Surrogate-model predictions

4H-carborundum (P6_3mc), Na-vacancy pair (Na_{i}–V_{C}) by estimated hybrid DFT (HSE06) => pair binding energy (> 0 is attractive) for p-type limit, EF = Ev -0.33 eV
CuAu-type In0.5Ga0.5As, Ni-C pair (Ni_{i}–C_{In}), an ordered alloy by ML-hybrid DFT (HSE06) => pair binding energy (> 0 is attractive) for neutral defects 0.41 eV